ML-r²SCAN with hybrid band edges gives the GaN/a-Er0.6Ta0.4O1.9 interface (remark: a learned potential made the glass; this method failed a lab check; 4f levels left out) a conduction-edge offset (Er0.6Ta0.4O1.9 minus GaN) of 1.63 eV.
ML-r²SCAN with hybrid band edges predicts that the 1L-MoS2/a-Al2Ti2O7 interface (remark: a learned potential made the glass; this method failed a lab check) has a conduction-edge offset (Al2Ti2O7 minus MoS2) of 1.02 eV.
ML-r²SCAN with hybrid band edges gives amorphous Hf0.7Al0.3O1.85 on InAlAs2 (remark: a learned potential made the glass; this method failed a lab check) a conduction-edge offset (Hf0.7Al0.3O1.85 minus InAlAs2) of 1.97 eV.
ML-r²SCAN with hybrid band edges gives the 4H-SiC/a-TmTaO4 interface (remark: a learned potential made the glass; this method failed a lab check; 4f levels left out) a conduction-edge offset (TmTaO4 minus 4H-SiC) of 0.34 eV.